Surrogate-model predictions

P63/mmc Tm(0001) on P63/mmc V2AlC(0001) was studied in ML-estimated r2SCAN+rVV10, where its interfacial work of separation equals 3.7 J/m2.
Within ML-estimated r2SCAN+rVV10, cubic NaBr(110)/cubic ZnSe(110) is found to have an interfacial work of separation of 0.6 J/m2.
Pm-3m TbHg(100) on R3m GeTe(11-20) was studied in ML-estimated r2SCAN+rVV10 (remark: this method failed a lab check: work of separation), where its interfacial work of separation equals 2.4 J/m2.
Cu(001) on Sr-ended SrVO3(001) (cubic perovskite structure) was studied in ML-estimated r2SCAN+rVV10 (remark: this method has passed no lab check, and failed one on pairs that react), where its interfacial work of separation equals 1 J/m2.
Within ML-estimated r2SCAN+rVV10, pyrochlore Bi₂Ru₂O₇(111)/rhombohedral HgIn(101̄4) is found to have an interfacial work of separation of 1.4 J/m2.
Within ML-estimated r2SCAN+rVV10, a CoAl(110)/Ga₂O₃(112̄0) (corundum structure) stack (remark: this method failed a lab check: a work of adhesion's change between two substrates) is found to have an interfacial work of separation of 2 J/m2.
rutile IrO₂(101)/D03 LaMg₃(111) was studied in ML-estimated r2SCAN+rVV10, where its interfacial work of separation equals 5 J/m2.
Within ML-estimated r2SCAN+rVV10, 1T-PdTe₂(0001)/C40 TaGe₂(101̄1) is found to have an interfacial work of separation of 1.4 J/m2.
Within ML-estimated r2SCAN+rVV10, hexagonal VP(101̄0)/CrB-type NiB(010) is found to have an interfacial work of separation of 2.3 J/m2.
Ta(110) on Li2SiO3(100) (lithium metasilicate structure) was studied in ML-estimated r2SCAN+rVV10 (remark: this method failed a lab check: a work of adhesion's change between two substrates), where its interfacial work of separation equals 0.8 J/m2.
Pmmn CuTe(001) on P6/mmm TiB2(10-12) was studied in ML-estimated r2SCAN+rVV10, where its interfacial work of separation equals 1.4 J/m2.
Within ML-estimated r2SCAN+rVV10, hexagonal Co(0001)/cubic GaSb(100) (remark: this method failed a lab check: work of separation) is found to have an interfacial work of separation of 2.1 J/m2.